Estimated by a model fitted to DFT

Q: What does ML-r2SCAN+rVV10 give for cubic V3Sb(111)/tetragonal TaAs(001)?
A: The work of separation is 4.76 J/m².

Task: estimate the ML-r2SCAN+rVV10 result for monoclinic Nb2Se(001)/tetragonal FePt(100).
Answer: work of separation 2.55 J/m²

Task: estimate the ML-r2SCAN+rVV10 result for hexagonal YB2(10-11)/hexagonal Zr2InN(0001).
Answer: work of separation 3.16 J/m²

Task: estimate the ML-r2SCAN+rVV10 result for Fm-3m Au(111) on R-3m RbHoO2(0001) (remark: this method failed a lab check: work of separation).
Answer: work of separation 0.51 J/m²